# Machine-learning estimates for possibly hypothetical materials (not calculations)

Compound & Theory & Remark & Electron injection barrier [eV] \\
\hline
B$_{2}$Ca$_{2}$O$_{5}$–silicon interface & ML-r2SCAN with hybrid band edges & a learned potential made the glass; this method failed a lab check & 2.2 \\
Dy$_{0.6}$Er$_{0.4}$O$_{1.09}$N$_{0.27}$–4H-SiC interface & ML-r2SCAN with hybrid band edges & a learned potential made the glass; this method failed a lab check; 4f levels left out & -0.2 \\
SiO$_{1.45}$N$_{0.36}$–Si$_{3}$Ge interface & ML-r2SCAN with hybrid band edges & a learned potential made the glass; this method failed a lab check & 3.0 \\
amorphous Ca0.8Si0.2O1.2 on Ge7Sn & ML-r2SCAN with hybrid band edges & a learned potential made the glass; this method failed a lab check & 3.1 \\
TiO$_{1.22}$N$_{0.52}$–1L molybdenum diselenide interface & ML-r2SCAN with hybrid band edges & a learned potential made the glass; this method failed a lab check & 0.0 \\
Si$_{0.6}$Dy$_{0.4}$O$_{1.54}$N$_{0.17}$–gallium nitride interface & ML-r2SCAN with hybrid band edges & a learned potential made the glass; this method failed a lab check; 4f levels left out & 2.9 \\
amorphous Zn0.9Zr0.1O1.1 on monolayer MoSe2 & ML-r2SCAN with hybrid band edges & a learned potential made the glass; this method failed a lab check & 0.4 \\
amorphous Mg0.7Al0.3O1.15 on InGaSb2 & ML-r2SCAN with hybrid band edges & a learned potential made the glass; this method failed a lab check & 2.7 \\